Surrogate-model predictions

With surrogate r²SCAN+rVV10, we obtain for P-6m2 ZrTe(10-10) on Pm-3m Ba3SnO(100) a work of separation of 1.35 J/m².

With surrogate r²SCAN+rVV10, we obtain for Im-3m Mo(110) on Fm-3m YH2(110) a work of separation of 2.26 J/m².

With surrogate r²SCAN+rVV10, we obtain for Pm-3m SrHg(110) on Cmcm TaB(001) a work of separation of 1.97 J/m².

Calculations on a film of hexagonal WN(10-10) on tetragonal MoSi$_{2}$(101) with surrogate r²SCAN+rVV10 yield a work of separation of 2.06 J/m².